Estimates, from a fitted model

# ML-estimated formation energy [eV per atom]; ML-estimated mean atomic volume [Å³/atom]; ML-estimated bulk modulus [gigapascals]
Li₁.₅₂In₀.₄₈ is -0.24 18.5 25.2
BaC₂N₆Sr₄ is -0.94 18.1 63
Bi2Se1.3Te1.7 is -0.21 31 40.0
AlAuS₂ is -0.82 19.7 77
Ba₅Nb₃.₉₄P₀.₀₆O₁₅ is -3.20 14.3 118
Co₂InTi is -0.35 13.9 161
scandium(III) hydride (Pm3̄m) is -0.51 7.6 91
FePbBr4 is -0.86 30 19.0
Au₂F₇Sc is -2.18 14.8 26.1
Fm3̄m AgNi₇ is 0.03 11.6 167
F₁₉K₃Zr₄ is -3.83 14.8 30.6
FeIr₅ is -0.03 13.9 309
Eu2Si2O7 is -3.37 13.0 129
BaF₄Na₂ is -3.50 15.4 47.2
O₅Pb₂Re is -1.47 17.0 28.4
Pm3̄m As₆Ba is -0.39 27 26.7
SiC3F7 is -1.99 14.5 8.4
C₆Cl₁₂Cs₂LiPr is -1.14 26 12.6
Pt0.02W0.98Se1.97 is -0.63 20 51
Zr7Pt10 is -1.10 17.7 189
SeI4 is 0.03 40 9.8
Fm3̄m HfTe is -0.79 23 105
Cu₃Lu₂O₁₁V₂ is -2.34 12.3 98
Cl₇Re₃Te₇ is -0.48 28 24.2
F₂₂Pt₃Sr₅ is -2.89 14.0 48.6
La3In5O12 is -2.62 14.4 148
O₈P₂W is -2.30 13.1 46.3
zinc nitride fluoride is -1.15 13.1 104
AgAsCS is 0.24 20 21.5
Br₄Cl₉Co₂Gd₃ is -1.94 26 25.4
P2₁/c Br₅O₃ is -0.04 24 10.2
AlBa₅F₁₉Sc₂ is -4.20 14.8 61